# Approximate values from a learned model for real and hypothetical materials

crystal & theory & interfacial dipole [eV] \\
\hline
P63/mmc MnSb(10-10) on C2/c CaGa4O7(100) & ML-r2SCAN+rVV10 & -0.41 \\
L12 NbRh$_{3}$ (110) deposited on cubic CaO (100) & ML-r2SCAN+rVV10 & 2.56 \\
P63/mmc MoTe2(0001) on P63/mmc WSe2(0001) & ML-r2SCAN+rVV10 & 0.01 \\
rhombohedral RbLaO$_{2}$ (10$\bar{1}$4) deposited on tetragonal ZrO$_{2}$ (001) & ML-r2SCAN+rVV10 & -2.65 \\